Crystal & Symmetry & System & Theory & Remark & Result \\
\hline
MgCu2-type ScNi$_{2}$(111) on rhombohedral BiI$_{3}$(01-12) & - & - & ML-r2SCAN+rVV10 & this method failed a lab check & W$_{sep}$ 1.91 J m⁻² \\
non-crystalline Ba–Si–W–O (14.3 at.% Ba, 14.3 at.% Si, 7.1 at.% W and 64.3 at.% O) & - & - & ML-r2SCAN+rVV10 & a learned potential made the glass & volumetric mass density 4.69 g/cm³ \\
LaRuNi & Cm, monoclinic & - & ML-HSE06 & - & predicted E$_{gap}$ 0.00 eV \\
CeP & Fm-3m & - & ML-r2SCAN, quasi-harmonic to first order & - & r²SCAN orientation-averaged coefficient of linear thermal expansion at 300 K 9.2 10⁻⁶/K \\
non-crystalline Pb–La–Si–O (31.1 at.% Pb, 11.9 at.% La, 2.7 at.% Si and 54.3 at.% O) & - & - & ML-r2SCAN+rVV10 & a learned potential made the glass & volumetric mass density 7.39 g/cm³ \\
two-layer Ga$_{2}$SeO & - & - & ML-r2SCAN+rVV10 & this method failed a lab check & work of separation W$_{sep}$ 0.269 J m⁻² \\
La$_{6}$Mg$_{2}$ZrGa$_{3}$Cu$_{8}$Rh$_{5}$ & Pc, monoclinic & - & ML-r2SCAN & - & enthalpy of formation -0.49 eV per atom \\
V$_{3}$Sn deposited on GaN(000-1) & - & - & ML-r2SCAN with HSE06 band edges & this method failed a lab check & n-SBH 0.83 eV \\
Hg0.375Zn0.625Te/MgS0.3125Te0.6875 on CdSe0.8125Te0.1875(001) & - & - & ML-HSE06 + SOC & this method failed a lab check & valence band offset E$_{v}$(Hg$_{0.375}$Zn$_{0.625}$Te) − E$_{v}$(MgS$_{0.3125}$Te$_{0.6875}$) 1.00 eV \\
Sr$_{2}$LaBiO$_{6}$ & R-3, rhombohedral & strontium interstitial & ML-HSE06 & further charges may be stable & charge-state transition level (+/0) referenced to the VBM 2.86 eV \\
Pb(O2)F2 & C2/m & - & ML-r2SCAN+rVV10 & - & CBM effective mass 1.18 m0 \\
MnSc$_{3}$S$_{6}$ & R3, rhombohedral & - & ML-r2SCAN & - & electrical resistivity at 300 K 122 μΩ·cm \\
MgFe$_{5}$Ga$_{4}$ & P4/mmm, tetragonal & - & ML-r2SCAN & - & unscreened plasma frequency 3.07 eV \\
CaMnFeGe$_{2}$ & P4/nmm, tetragonal & interstitial germanium diffusion, path: the easiest & ML-r2SCAN on a learned potential's paths & - & activation energy for migration 0.47 eV \\
GeN & P-6m2, hexagonal & (10-10) facet & an ML model of the study of adsorption in HSE06 (starting from r2SCAN's structures) & - & energy of hydrogen adsorption with the Heyd–Scuseria–Ernzerhof (HSE06) functional -0.83 eV \\
orthorhombic OsAs$_{2}$(001) with a tetragonal LaOF(100) overlayer & - & - & ML-r2SCAN+rVV10 with HSE06 band edges & - & valence band offset E$_{v}$(LaOF) − E$_{v}$(OsAs$_{2}$) -2.76 eV \\
Co2NiZnGa2 & P-3m1 & (10-13) surface & ML-r2SCAN & - & E$_{surf}$ 1.75 J m⁻² \\
Ga$_{3}$Al$_{2}$N$_{5}$ & C2, monoclinic & (11-1) facet & ML-r2SCAN & - & adsorption energy E$_{ads}$ of N at the r2SCAN level 1.76 eV \\
non-crystalline Ge$_{5}$SbTe$_{2}$Se$_{2}$ & - & - & ML-r2SCAN+rVV10 & a learned potential made the glass & formation energy per atom 0.02 eV per atom \\
Ge/Hg0.3125Zn0.6875S0.6875Se0.3125 on GaAs(110) & - & - & ML-HSE06 + SOC & this method failed a lab check & conduction band offset E$_{c}$(Hg$_{0.3125}$Zn$_{0.6875}$S$_{0.6875}$Se$_{0.3125}$) − E$_{c}$(Ge) -0.41 eV \\
ZnTiO$_{3}$ & R3c, rhombohedral & carbon-for-oxygen substitution & ML-r2SCAN with HSE06 band edges & further charges may be stable & charge-state transition level (0/−) referenced to the VBM 2.70 eV \\
Na$_{7}$Ca$_{3}$In$_{6}$ & P4/mmm, tetragonal & - & ML-r2SCAN & - & unscreened plasma frequency 3.74 eV \\
MgAuSb & P6$_{3}$/mmc, hexagonal & (0001) facet & ML-r2SCAN & - & electron work function 3.60 eV \\
SrY$_{2}$Al$_{9}$ & R-3m, rhombohedral & - & ML-r2SCAN & - & unscreened plasma frequency 3.76 eV \\
SrRhCuSb$_{2}$ & P4/nmm, tetragonal & - & ML-r2SCAN & - & predicted E$_{gap}$ 0.00 eV \\
La$_{3}$ScV$_{2}$Ga$_{2}$N$_{4}$ & P-4m2, tetragonal & - & ML-r2SCAN & - & enthalpy of formation -1.27 eV per atom \\
non-crystalline Si–Y–B–O (18.8 at.% Si, 14.5 at.% Y, 2.9 at.% B and 63.8 at.% O) & - & - & ML-r2SCAN with HSE06's shift & a learned potential made the glass; this method failed a lab check & predicted Tauc optical gap 6.43 eV \\
CuSnP$_{2}$S$_{6}$ & C2, monoclinic & - & ML-r2SCAN+rVV10 & - & shear elastic modulus 15.9 GPa \\
CoRh$_{2}$Ga$_{6}$ & P-3m1, trigonal & - & ML-r2SCAN & - & bulk modulus B 126 GPa \\
MgRe$_{2}$N$_{4}$ & P2/m, monoclinic & - & ML-DD-r2SCANH with spin-orbit coupling & - & predicted E$_{gap}$ 0.83 eV \\
CuAlSi$_{2}$TeS$_{5}$ & P2, monoclinic & at T = 300 K & ML-r2SCAN & - & isotopically pure lattice thermal conductivity 5.0 W/mK \\
non-crystalline Zn–Bi–Ge–O–N (30.7 at.% Zn, 15.6 at.% Bi, 4 at.% Ge, 24.8 at.% O and 24.8 at.% N) & - & - & ML-r2SCAN+rVV10 & a learned potential made the glass & volumetric mass density 6.67 g/cm³ \\